# Neural-network predictions for materials that may not exist (not calculations)

an ML model of a dielectric-dependent hybrid + spin-orbit coupling predicts that the β-Ga₂O₃/β-Al₁.₂₅In₀.₅Ga₀.₂₅O₃ heterojunction, strained to β-Al₀.₂₅In₀.₂₅Ga₁.₅O₃ (010) (remark: this method failed a lab check) has a conduction-band offset (β-Al₁.₂₅In₀.₅Ga₀.₂₅O₃ minus β-Ga₂O₃) of 0.44 eV.

ML-r2SCAN+rVV10 with HSE06 band edges gives W(110) in contact with SrMoO₄(001) a Schottky barrier height for electrons of 0.84 eV.

ML-r²SCAN predicts that PdTi₂HfN [C2] has a compression modulus of 184 GPa.

ML-r2SCAN+rVV10 gives cubic Lu₂O₃(110) on top of ε-Cu₁₅Si₄(110) (remark: this method failed a lab check) an interfacial work of separation of 1.77 J/m2.

ML-r²SCAN gives WSr₂N₃ [P3₁12] an estimated bandgap of 1.01 eV.

ML-r²SCAN predicts that Tc₂W₃Sr₂ [I4/mmm] has a shear modulus μ of 37.1 GPa.

ML-r²SCAN predicts that BeMg₂CaO₅ [P4/n] has an estimated bandgap of 3.66 eV.

ML-r2SCAN with HSE06 band edges predicts that As on Ti's site in BaTiF6 [R-3m] (in the growth that favours it most) (remark: further charges may be stable) has an energy of defect formation with the Fermi level at the gap centre of -0.50 eV.

ML-r2SCAN+rVV10 with HSE06 band edges gives a CoSi₂(110) contact to 1L GaSe (remark: this method failed a lab check) a Schottky barrier height for electrons of 0.96 eV.

ML-r2SCAN+rVV10 predicts that SbBS₃ [R3̄] has a shear modulus μ of 13.0 GPa.

ML-HSE06 predicts that SiSrScOxNy glass (Si:Sr:Sc = 44:34:22, O:N = 68:32) (remark: a learned potential made the glass) has an estimated bandgap energy with band tails included of 3.95 eV.

ML-r²SCAN predicts that K2TiHfO5 [P4/nmm] has a formation enthalpy of -3.06 eV per atom.

ML-r2SCAN+rVV10 predicts that RbGeClF₂ [P2₁/m] has an electron effective mass of 1.07 m₀.

ML-r²SCAN gives CsAuF4 [I4/mcm] an electron effective mass of 6.5 m₀.

ML-RPBE predicts that the (111) surface of TiPtB2 [Amm2] has a RPBE ΔE_ads(*H) of -0.45 eV.

ML-r²SCAN predicts that PdZnSe₂ [P4₂/mmc] has an optical dielectric constant calculated with r2SCAN of 9.8.

ML-r2SCAN+rVV10 predicts that Pd(111) in contact with zinc blende-structured BN(110) (remark: this method failed a lab check) has an interfacial work of separation of 1.73 J/m2.

ML-r2SCAN+rVV10 with HSE06 band edges gives an Os(101̄0) contact to 1L α-In₂Se₃ (octahedral In down) (remark: this method failed a lab check) a Schottky barrier height for electrons of 0.01 eV.

ML-HSE06 gives SrMg3GeN4 [C2/c] an estimated bandgap of 3.15 eV.

ML-r2SCAN+rVV10 predicts that the NbIrSr₄ bilayer (remark: this method failed a lab check) has a work of adhesion of 0.339 J/m2.

ML-r2SCAN+rVV10 gives the (130) surface plane of Ti₅H₅N₃Se₃ [C2/c] an ionization potential (IP) of 5.40 eV.

ML-r2SCAN+rVV10 with HSE06 band edges gives I4/mmm NbGa3(101) on C2/c LaNbO4(110), fit 3 (remark: this method failed a lab check) a Schottky barrier height for electrons of 1.62 eV.

ML-PBE0 predicts that RbTlFe4Nb2W4O24 [P2] (remark: without LO-TO splitting) has a highest optical phonon frequency at Γ of 972 1/cm.

an ML model of a dielectric-dependent hybrid + spin-orbit coupling predicts that the Ba₀.₅Sr₀.₅Zr₀.₅Ti₀.₅O₃/LaScO₃ heterojunction, strained to SrTiO₃ (001) (remark: this method failed a lab check) has a valence-band offset (Ba₀.₅Sr₀.₅Zr₀.₅Ti₀.₅O₃ minus LaScO₃) of -0.20 eV.

ML-HSE06 + spin-orbit coupling predicts that the Zn₀.₃₁₂₅Hg₀.₆₈₇₅S/In₀.₁₈₇₅Al₀.₀₆₂₅Ga₀.₇₅As₀.₆₂₅P₀.₃₇₅ heterojunction, strained to AlAs₀.₆₈₇₅Sb₀.₃₁₂₅ (001) (remark: this method failed a lab check) has a conduction-band offset (In₀.₁₈₇₅Al₀.₀₆₂₅Ga₀.₇₅As₀.₆₂₅P₀.₃₇₅ minus Hg₀.₆₈₇₅Zn₀.₃₁₂₅S) of 0.87 eV.

ML-r2SCAN and r2SCAN+rVV10 gives In₂CdSe₄ [P4̄2m] a static k value of 10.2.

ML-r2SCAN+rVV10 gives Zr₀.₄₉Pb₀.₃₄Hf₀.₁₇O₁.₆₆ glass (remark: a learned potential made the glass) an energy of formation of -3.03 eV per atom.

ML-r²SCAN predicts that Au₃Pd₁₉Ni₃In₃ [Amm2] has a compression modulus of 170 GPa.

ML-r²SCAN gives the crystalline Lu/a-Al₂O₃ interface, with 2 O/nm² at the interface (remark: a learned potential made the glass; this method failed a lab check) an effective gate work function φm,eff of 3.29 eV.

ML-r2SCAN+U+rVV10 gives VTi₂PSe₃ [P4/nmm] (remark: without LO-TO splitting) a highest optical phonon frequency at Γ of 400 1/cm.

ML-r2SCAN+rVV10 predicts that La₁₄In₃Sb₃Rh₄CN₂ [Cmcm] has a plasma energy ħω_p of 1.66 eV.

ML-r²SCAN predicts that Bi₂NbZr [P4mm] has a plasma energy ħω_p of 4.02 eV.